About these data: all values are estimated by a machine-learned model of the named method and are neither calculated nor measured. Some random noise has been added.

Our estimated r²SCAN estimate of the interface segregation energy for zinc at a site normally held by Ge at the interface of Ge(001) with an overlayer of AuCu (remark: an idealized interface) is about -1.0 eV.
Going by estimated r²SCAN, the segregation energy (dopant energy at the best interface site minus that inside the semiconductor) for nitrogen at a site normally held by Si at the interface that Si(001) forms with a-Ta0.9Nb0.1O2.5 (remark: an idealized interface; a learned potential made the glass) should be -3.7 eV.
The interfacial segregation energy that estimated r²SCAN assigns to the In_Si substitutional defect in the interfacial region of La/Si(001) (remark: an idealized interface) is -1.5 eV.
For the segregation energy (best interface site versus semiconductor bulk, negative values favour pile-up) of one sodium atom in an interstitial position at the buried interface of Cr3Ge-covered Ge(111) (remark: an idealized interface), estimated r²SCAN yields -1.71 eV.
The estimated r²SCAN result for the segregation energy (dopant energy at the best interface site minus that inside the semiconductor) of one copper atom in an interstitial position at the interface of Mg on Si(111) (remark: an idealized interface) is -1.74 eV.
For the zinc-on-Ge substitution at the HfSn/Ge(001) interface (remark: an idealized interface), estimated r²SCAN gives the interfacial segregation energy (energy at the preferred interface site, taking the semiconductor interior as zero) as -1.1 eV.
